K0.5Na0.5SbO3/KTa0.75Nb0.25O3 heterojunction on a (001) AgNbO3 substrate by an ML model of a dielectric-dependent hybrid with spin–orbit coupling (remark: this method failed a lab check) -> valence band discontinuity ΔE_v (positive if higher in the first layer) -0.38 eV
CaSm2VO6 (P2_1/c) by ML-r2SCAN+U (remark: without LO-TO splitting) -> maximum zone-center phonon frequency (no LO-TO splitting) 686 1/cm
Na3LiAg4F8 (C2/m) by ML-r²SCAN -> average electron effective mass 0.60 m_0
Mg3WN4 (C2) by ML-r²SCAN -> high-frequency dielectric constant ε_∞ (r2SCAN) 5.62
tetragonal HgI2(001)/monoclinic In2Ge2O7(111) interface by ML-r2SCAN+rVV10 with HSE06 band edges -> valence band discontinuity ΔE_v (positive if higher in the film) 1.45 eV
iodine in aluminum at 400 K by ML-r²SCAN -> Gibbs free energy of grain boundary segregation -1.81 eV
Cd24Zn7MnO32 (Cm) by ML-r²SCAN -> predicted band gap 0.00 eV
InGaO3/CaZrO3 heterojunction on a (001) Ba0.5Pb0.5TiO3 substrate by an ML model of a dielectric-dependent hybrid with spin–orbit coupling (remark: this method failed a lab check) -> valence band discontinuity ΔE_v (positive if higher in the first layer) 0.47 eV
Sb on diamond(001) by ML-r2SCAN with HSE06 band edges (remark: this method failed a lab check) -> n-type SBH 4.36 eV
ordered Hg0.5Zn0.5S (Pmn2_1), Ti at the Hg position by ML-r2SCAN with HSE06 band edges (remark: further charges may be stable) -> (+/0) CTL above the VBM 1.40 eV
Zn(0001)/Nb2C(01−12) (anti-CdI2 structure) interface by ML-r2SCAN+rVV10 (remark: this method failed a lab check) -> interfacial work of separation 2.95 J/m²
(12-1)-oriented Cd2Ti3Ta2O13 surface (P-1) by ML-r²SCAN -> surface formation energy 0.97 J/m²
Mn3Sb4(N2H4)2(FH)2S8 (P-1), (001) surface, from the bulk band edges by ML-r2SCAN+rVV10 -> E_vac − E_VBM 5.06 eV
amorphous Te53Al43Mg4 oxide by ML-r²SCAN (remark: a learned potential made the glass) -> energy of formation (E_form) -2.15 eV atom⁻¹
LaGaO3/CaTi0.75Ge0.25O3 on LaAl0.5Ga0.5O3(001) by an ML model of a dielectric-dependent hybrid with spin–orbit coupling (remark: this method failed a lab check) -> valence band discontinuity ΔE_v (positive if higher in the first layer) -0.04 eV
Sn2O(SeO4) (P-42_1c), Mn at the Sn position by ML-HSE06 (remark: further charges may be stable) -> (+/0) CTL above the VBM 0.65 eV
Dy2Mo2O7 (I4_1/a) by ML-r2SCAN+U and HSE06 -> static k value 26.7
cubic Ge(100) covered by cubic BaO(100), lattice match 2 by ML-r2SCAN+rVV10 (remark: this method failed a lab check) -> interfacial work of separation 1.03 J/m²
Na6OCl3 (R-3c) by ML-r2SCAN+rVV10 -> ΔH_f -1.61 eV atom⁻¹
V6RhPd (Pm-3) by ML-r²SCAN -> K_0 214 GPa
Ga2SbSe4 (P4/nnc), F at the Se position by ML-r2SCAN+rVV10 with HSE06 band edges (remark: further charges may be stable) -> (+/0) CTL above the VBM 1.48 eV
RaAl2TeS3 (Pnma) by ML-r2SCAN+rVV10 -> ΔH_f -1.50 eV atom⁻¹
Sr8Ce28In12Cu4H16O9 (R3), neutral In vacancy, In-rich by ML-r2SCAN+rVV10 -> E_form 1.98 eV
crystalline Hf3Cr electrode on SiO2 by ML-r²SCAN (remark: a learned potential made the glass; this method failed a lab check) -> metal gate effective work function 3.61 eV
Ag2MnI4 (P-42m) by ML-r2SCAN+U+rVV10 -> average electron effective mass 0.34 m_0
(001)-oriented Sb2Te4O11 surface (C2/c) by ML-r²SCAN -> E_vac − E_VBM 5.79 eV
Pd6CuZn5 (Cmmm) by ML-r²SCAN -> predicted band gap 0.00 eV
MgTa2Ru3 (C2/m) by ML-r²SCAN -> K_0 224 GPa
crystalline Ru3Zr electrode on Al2O3, interfacial oxygen 2 nm⁻² by ML-r²SCAN (remark: a learned potential made the glass; this method failed a lab check) -> metal gate effective work function 4.33 eV
LaTa3O9 (Pnma), F on O's site, in the growth that favours it most by ML-r2SCAN with HSE06 band edges (remark: further charges may be stable) -> formation energy with the Fermi level at midgap -1.43 eV
(0001)-oriented HoHf4Se8 surface (P6_3/mmc) by an ML model of the study of adsorption in HSE06+D4 (starting from r2SCAN's structures) -> H2O adsorption energy (HSE06+D4) -1.37 eV
orthorhombic BaZnF4(010)/InSe(0001) (P-6m2) interface by ML-r2SCAN+rVV10 with HSE06 band edges -> valence band discontinuity ΔE_v (positive if higher in the film) -3.44 eV